For the calcium manganese phosphide CaMnP2, the room-temperature ML-estimated lattice thermal conductivity κ_L is 7.9 W/(m K).
For Bi2SeI, the room-temperature ML-estimated lattice thermal conductivity κ_L is 0.60 W/(m K).
For the gadolinium titanium germanide GdTi0.97Ge0.03, the room-temperature ML-estimated lattice thermal conductivity κ_L is 12.8 W/(m K).
For Os0.75Se0.25Sb2, the room-temperature ML-estimated lattice thermal conductivity κ_L is 2.29 W/(m K).
For GaSb0.89P0.11, the room-temperature ML-estimated lattice thermal conductivity κ_L is 16.1 W/(m K).